Surrogate-model predictions

formula, method, remark, interfacial work of separation [J/m^2]
ruthenium aluminide (110)/vanadium nitride (001) interface, surrogate r2SCAN+rVV10, "this method has passed no lab check, and failed one on pairs that react", 2.5
Nb21S8(100) deposited on molybdenum diselenide (0001), surrogate r2SCAN+rVV10, this method failed a lab check: work of separation, 1
Fm-3m PtSn2(110) on P42/mnm MgSb2O6(001), surrogate r2SCAN+rVV10, this method failed a lab check: work of separation, 1.4
Pm-3m MgAu(111) on Pm-3m TiIr3(111), surrogate r2SCAN+rVV10, -, 2.9
Ba3SnO(110) deposited on strontium orthovanadate (01-12), surrogate r2SCAN+rVV10, this method failed a lab check: work of separation, 1.2
strontium(001)/N-terminated molybdenum mononitride (11−20) interface, surrogate r2SCAN+rVV10, "this method has passed no lab check, and failed one on pairs that react", 2.1
Pm-3m MgPd(110) on Fm-3m InTe(111), surrogate r2SCAN+rVV10, -, 1.4
antimony(0001) deposited on CaAgAs(10-10), surrogate r2SCAN+rVV10, this method failed a lab check: work of separation, 0.9
zirconium(10-11) deposited on AgScSe2(10-14), surrogate r2SCAN+rVV10, this method failed a lab check: work of separation, 2.6
silver subfluoride (01-11) deposited on zirconium monotelluride (10-11), surrogate r2SCAN+rVV10, -, 2.5
copper(111)/aluminum fluoride (11−20) interface, surrogate r2SCAN+rVV10, this method failed a lab check: a work of adhesion's change between two substrates, 0.3
Na4OI2(001) deposited on erbium oxyselenide (0001), surrogate r2SCAN+rVV10, -, 0.3